ML estimates for materials that may not exist (not first-principles results):

| Formula | Functional | Remark | n-type Schottky barrier [eV] |
|---|---|---|---|
| Os(0001) contact to monolayer BiOCl | ML-r2SCAN+rVV10 with HSE06 band edges | this method failed a lab check | -0.11 |
| Pd(110) contact to monolayer MoSe2 | ML-r2SCAN+rVV10 with HSE06 band edges | this method failed a lab check | 0.97 |
| Sb(0001) contact to monolayer PdS2 | ML-r2SCAN+rVV10 with HSE06 band edges | this method failed a lab check | 0.47 |
| In(001) contact to monolayer WS2 | ML-r2SCAN+rVV10 with HSE06 band edges | this method failed a lab check | 0.48 |
| Pb(111) contact to monolayer PtTe2 | ML-r2SCAN+rVV10 with HSE06 band edges | this method failed a lab check | 0.62 |
| monolayer PtSe2 on Ru(11-20) | ML-r2SCAN+rVV10 with HSE06 band edges | this method failed a lab check | 1.53 |
| Ga(010) contact to monolayer PtSe2 | ML-r2SCAN+rVV10 with HSE06 band edges | this method failed a lab check | 0.89 |
| CoSi2(111) contact to monolayer BiOI | ML-r2SCAN+rVV10 with HSE06 band edges | this method failed a lab check | 0.06 |